Neural-network predictions for possibly hypothetical materials (not calculations).

## Bi5O2 (C2/c), (010) surface
ML-DFT (r2SCAN) results
surface energy: 0.2 J/m2

## YbIrRuO4 (R3m), (11-20) surface
ML-DFT (LDA) results
surface energy: 1.7 J/m2

## C2H2O4 (P21/c), (010) surface
ML-r²SCAN+rVV10 results
surface energy: 0.3 J/m2

## Sr2MgTeO6(11-1) (C2/m)
ML-DFT (r2SCAN) results
surface energy: 1.3 J/m2

## BaPt2PbBi intermetallic (P21/m), (001) facet
ML-r²SCAN+rVV10 results
surface energy: 0.8 J/m2

## Li7La3Gd21Al7 intermetallic (P-4), (001) facet
ML-DFT (r2SCAN) results
surface energy: 0.9 J/m2

## Cu2B2TeS3 (C2), (100) surface
ML-DFT (r2SCAN) results
surface energy: 0.3 J/m2

## BaSnS3 (barium tin sulfide) (Pnma), (100) facet
ML-DFT (r2SCAN) results
surface energy: 0.4 J/m2